ML estimates for materials that may not exist (not calculations).

Calculations on La3NiSn3 (Imm2) with ML-r2SCAN yield a localised surface plasmon Q factor (−ε_1/ε_2) for 633 nm light of 0.0.

With ML-r2SCAN, we obtain for CoPd2Rh (R3m) a localised surface plasmon Q factor (−ε_1/ε_2) for 633 nm light of 0.7.

With ML-r2SCAN, we obtain for Ca5HgPd6 (Immm) a localised surface plasmon Q factor (−ε_1/ε_2) for 633 nm light of 1.1.

Calculations on Au2Pt6Sb18Zr3 (P4_2/mnm) with ML-r2SCAN+rVV10 yield a localised surface plasmon Q factor (−ε_1/ε_2) for 633 nm light of 0.0.